At the ML-r²SCAN level, CsCaYF6 (cesium calcium yttrium fluoride) (Imma, No. 74) shows a hole mass of 8.3 m_e.

At the ML-r2SCAN+rVV10 level, Ge56Si13Se31 glass (remark: a learned potential made the glass) shows a Young's modulus of 55 GPa.

According to ML-r²SCAN, Sr4HfTiO8 (strontium hafnium titanium oxide) (P1, No. 1) has a mean electron effective mass of 1.88 m_e.

At the ML-r²SCAN level, Nd8Gd4Ge9S36 (P-4) shows an electronic permittivity by r2SCAN of 6.76.

According to ML-r2SCAN+rVV10, SnHgBi4Te2Au2S14 (Pmma) has a formation energy of -0.26 eV/atom.

At the ML-r2SCAN+rVV10 level, a Co2Si(101) (Pnma)/Cu15Si4(110) (I-43d) junction (remark: this method failed a lab check) shows a work of separation of 3.92 J/m².

At the ML-r2SCAN+rVV10 with HSE06 band edges level, the Pd(110)–single-layer MoS2 interface (remark: this method failed a lab check) shows an electron barrier of 0.91 eV.

At the ML-r2SCAN with HSE06's shift level, 93SiO2-4.3Na2O-2.7B2O3 glass (mol%) (remark: a learned potential made the glass; this method failed a lab check) shows an estimated Tauc gap of 7.54 eV.